Estimated by a model fitted to DFT

| compound | functional | remark | work of separation W_sep [J m-2] |
|---|---|---|---|
| Dy(0001) [P63/mmc] covered by DyH2(110) [Fm-3m] | surrogate r2SCAN+rVV10 | - | 1.65 |
| Im-3m Fe(110) on I4/mmm Dy2O2Te(102) | surrogate r2SCAN+rVV10 | this method failed a lab check: work of separation | 1.63 |
| P63mc BeO(11-20) on R-3m ScAlCO(01-12) | surrogate r2SCAN+rVV10 | - | 1.23 |
| KErS2(10-11) [R-3m] covered by Hf2Te(001) [C2/m] | surrogate r2SCAN+rVV10 | this method failed a lab check: work of separation | 0.79 |
| NiS(02-21) [R3m] covered by TaO2(100) [P42/mnm] | surrogate r2SCAN+rVV10 | - | 1.12 |
| ZrO2(100) [P42/nmc] covered by Rb2PtS2(001) [Immm] | surrogate r2SCAN+rVV10 | - | 0.39 |
| Cu(111)–YVO4(100) interface | surrogate r2SCAN+rVV10 | this method failed a lab check: a work of adhesion's change between two substrates | 0.74 |
| P63/mmc Tm(0001) on R-3m B6As(0001) | surrogate r2SCAN+rVV10 | this method failed a lab check: work of separation | 3.88 |
| Pb2ZrTiO6(110) [I4mm] [perovskite (100)] covered by Fe3O4(100) [Fd-3m] | surrogate r2SCAN+rVV10 | this method failed a lab check: work of separation | 2.15 |
| DyCl3(001) [Cmcm] covered by BN(100) [F-43m] | surrogate r2SCAN+rVV10 | - | 0.71 |
| Im-3m Cr(110) on Fd-3m Ca2Ta2O7(110) | surrogate r2SCAN+rVV10 | this method failed a lab check: work of separation | 1.02 |
| NbGa3(112) [I4/mmm] covered by Pd7Se2(001) [P21/c] | surrogate r2SCAN+rVV10 | - | 2.93 |
| Rh(111)–LaGaO3(100) interface | surrogate r2SCAN+rVV10 | this method failed a lab check: a work of adhesion's change between two substrates | 1.61 |
| Ti4O5(101) [I4/m] covered by Ti5Te4(100) [I4/m] | surrogate r2SCAN+rVV10 | - | 1.37 |
| SiO2(001) [P41212] covered by W(100) [Pm-3n] | surrogate r2SCAN+rVV10 | this method failed a lab check: work of separation | 3.15 |
| Cmcm CrB(021) on P213 PdGa(110) | surrogate r2SCAN+rVV10 | - | 3.87 |
| CuGaTe2(110) [I-42d] covered by In(001) [I4/mmm] | surrogate r2SCAN+rVV10 | this method failed a lab check: work of separation | 0.74 |
| BeF2(10-10) [P3121] covered by Cd(0001) [P63/mmc] | surrogate r2SCAN+rVV10 | this method failed a lab check: work of separation | 0.42 |
| I4/mmm NbPd3(001) on Fm-3m YB12(100) | surrogate r2SCAN+rVV10 | - | 5.27 |
| Pm-3m CoAl(110) on Pnma LaYO3(100) | surrogate r2SCAN+rVV10 | this method failed a lab check: work of separation | 1.46 |
| RbLaO2(0001) [R-3m] covered by MoP(10-10) [P-6m2] | surrogate r2SCAN+rVV10 | this method failed a lab check: work of separation | 0.66 |
| TmIn3(110) [Pm-3m] covered by Pt6Si5(001) [P21/m] | surrogate r2SCAN+rVV10 | - | 2.69 |
| P63/mmc Ta4AlC3(0001) on Fm-3m NdTe(100) | surrogate r2SCAN+rVV10 | - | 2 |
| SrHfO3(010) [Pnma] covered by Ni3S2(10-11) [R32] | surrogate r2SCAN+rVV10 | this method failed a lab check: work of separation | 1.44 |
| C(111) [Fd-3m] covered by LaSe(100) [Fm-3m] | surrogate r2SCAN+rVV10 | this method failed a lab check: work of separation | 3.34 |
| Nb3Si2(100) [P4/mbm] covered by MoB2(10-14) [R-3m] | surrogate r2SCAN+rVV10 | - | 3.72 |
| PtIn2(110) [Fm-3m] covered by ScPt3(110) [Pm-3m] | surrogate r2SCAN+rVV10 | - | 3.17 |
| GaP(100) [F-43m] covered by Hf5Si3(10-10) [P63/mcm] | surrogate r2SCAN+rVV10 | this method failed a lab check: work of separation | 3.22 |
| LaMg(111) [Pm-3m] covered by TaSi2(0001) [P6422] | surrogate r2SCAN+rVV10 | - | 2.54 |
| Cmce Ga(001) on Fm-3m Co2FeSi(111) | surrogate r2SCAN+rVV10 | - | 3.62 |
| Fm-3m ThP(100) on I41/amd Sn(110) | surrogate r2SCAN+rVV10 | - | 1.24 |
| F-43m LiAlGe(110) on P21 HfZrO4(001) [ferroelectric hafnia (100)] | surrogate r2SCAN+rVV10 | - | 1.31 |